# Predictions of a model fitted to DFT for real and hypothetical materials (not first-principles results)

Compound; Functional; Remark; Result
junction between GaAsSb (Sb content 25%) and ZnSe (substrate: GaAs(001)); ML-HSE06 + SOC; this method failed a lab check; VBO (GaAs0.75Sb0.25 − ZnSe) 1.31 eV
junction between InAsP (P content 87.5%) and In0.0625Al0.4375Ga0.5Sb (substrate: InP(001)); ML-HSE06 + SOC; this method failed a lab check; VBO (InAs0.125P0.875 − In0.0625Al0.4375Ga0.5Sb) -1.06 eV
junction between MgSSe (Se content 62.5%) and In0.4375Al0.125Ga0.4375As (substrate: AlP0.3125Sb0.6875(001)); ML-HSE06 + SOC; this method failed a lab check; VBO (MgS0.375Se0.625 − In0.4375Al0.125Ga0.4375As) -1.89 eV
junction between In0.1875Al0.125Ga0.6875Sb and HgCdSe (Hg content 50%) (substrate: AlSb(001)); ML-HSE06 + SOC; this method failed a lab check; VBO (In0.1875Al0.125Ga0.6875Sb − Hg0.5Cd0.5Se) 0.93 eV
junction between ZnTe and InAlP (In content 56.25%) (substrate: In0.5Ga0.5As(110)); ML-HSE06 + SOC; this method failed a lab check; VBO (ZnTe − In0.5625Al0.4375P) 0.69 eV
junction between InAlP (In content 6.25%) and In0.0625Al0.9375As0.5625P0.4375 (substrate: Ge(110)); ML-HSE06 + SOC; this method failed a lab check; VBO (In0.0625Al0.9375P − In0.0625Al0.9375As0.5625P0.4375) -0.22 eV
AlSb/In0.1875Al0.8125As0.6875Sb0.3125 on InAs(001); ML-HSE06 + SOC; this method failed a lab check; VBO (AlSb − In0.1875Al0.8125As0.6875Sb0.3125) 0.21 eV
junction between InGaP (In content 62.5%) and CdMgSe (Cd content 6.25%) (substrate: Ge(110)); ML-HSE06 + SOC; this method failed a lab check; VBO (In0.625Ga0.375P − Cd0.0625Mg0.9375Se) 1.21 eV
junction between InGaAs (In content 6.25%) and In0.1875Al0.75Ga0.0625As0.6875Sb0.3125 (substrate: In0.375Ga0.625As(001)); ML-HSE06 + SOC; this method failed a lab check; VBO (In0.0625Ga0.9375As − In0.1875Al0.75Ga0.0625As0.6875Sb0.3125) 0.06 eV
junction between Mg0.375Cd0.0625Zn0.5625O and MgZnO (Mg content 37.5%) (substrate: GaN(0001)); ML-HSE06 + SOC; this method failed a lab check; VBO (Mg0.375Cd0.0625Zn0.5625O − Mg0.375Zn0.625O) 0.02 eV
junction between ZnSe and AlAsP (P content 75%) (substrate: Ge(110)); ML-HSE06 + SOC; this method failed a lab check; VBO (ZnSe − AlAs0.25P0.75) -0.27 eV
Zn0.8125Cd0.125Mg0.0625S0.3125Te0.6875/In0.4375Ga0.5625As0.375Sb0.625 on GaSb(110); ML-HSE06 + SOC; this method failed a lab check; VBO (Zn0.8125Cd0.125Mg0.0625S0.3125Te0.6875 − In0.4375Ga0.5625As0.375Sb0.625) -0.76 eV
junction between HgZnS (Hg content 56.25%) and GaSb (substrate: GaAs(110)); ML-HSE06 + SOC; this method failed a lab check; VBO (Hg0.5625Zn0.4375S − GaSb) -1.89 eV
junction between GaAs and GaAsP (P content 6.25%) (substrate: MgS0.9375Te0.0625(001)); ML-HSE06 + SOC; this method failed a lab check; VBO (GaAs − GaAs0.9375P0.0625) 0.02 eV
junction between In0.6875Al0.3125As0.625P0.375 and GaAsP (P content 68.75%) (substrate: Hg0.1875Cd0.8125Se(110)); ML-HSE06 + SOC; this method failed a lab check; VBO (In0.6875Al0.3125As0.625P0.375 − GaAs0.3125P0.6875) -0.30 eV
junction between InGaAs (In content 56.25%) and InAlSb (In content 18.75%) (substrate: In0.5625Ga0.4375As0.3125P0.6875(001)); ML-HSE06 + SOC; this method failed a lab check; VBO (In0.5625Ga0.4375As − In0.1875Al0.8125Sb) -0.63 eV
junction between In0.5625Al0.1875Ga0.25As0.8125P0.1875 and In0.75Al0.25As0.9375P0.0625 (substrate: InP(001)); ML-HSE06 + SOC; this method failed a lab check; VBO (In0.5625Al0.1875Ga0.25As0.8125P0.1875 − In0.75Al0.25As0.9375P0.0625) -0.07 eV
In0.375Al0.1875Ga0.4375Sb/MgSe0.0625Te0.9375 on InAs(001); ML-HSE06 + SOC; this method failed a lab check; VBO (In0.375Al0.1875Ga0.4375Sb − MgSe0.0625Te0.9375) 1.48 eV
junction between InAsSb (Sb content 18.75%) and In0.125Al0.8125Ga0.0625As (substrate: GaSb(001)); ML-HSE06 + SOC; this method failed a lab check; VBO (InAs0.8125Sb0.1875 − In0.125Al0.8125Ga0.0625As) 0.32 eV
junction between CdSTe (Te content 75%) and HgCdTe (Hg content 37.5%) (substrate: CdTe(001)); ML-HSE06 + SOC; this method failed a lab check; VBO (CdS0.25Te0.75 − Hg0.375Cd0.625Te) -0.25 eV
junction between InAlAs (In content 75%) and In0.6875Ga0.3125As0.4375Sb0.5625 (substrate: GaSb(001)); ML-HSE06 + SOC; this method failed a lab check; VBO (In0.75Al0.25As − In0.6875Ga0.3125As0.4375Sb0.5625) -0.51 eV
GaAs/Al0.0625Ga0.9375As0.0625Sb0.9375 on GaSb(001); ML-HSE06 + SOC; this method failed a lab check; VBO (GaAs − Al0.0625Ga0.9375As0.0625Sb0.9375) -0.19 eV
junction between In0.25Ga0.75As0.0625P0.9375 and InAlP (In content 31.25%) (substrate: GaP(001)); ML-HSE06 + SOC; this method failed a lab check; VBO (In0.25Ga0.75As0.0625P0.9375 − In0.3125Al0.6875P) 0.40 eV
junction between AlP and AlAsSb (Sb content 25%) (substrate: InP(001)); ML-HSE06 + SOC; this method failed a lab check; VBO (AlP − AlAs0.75Sb0.25) -0.48 eV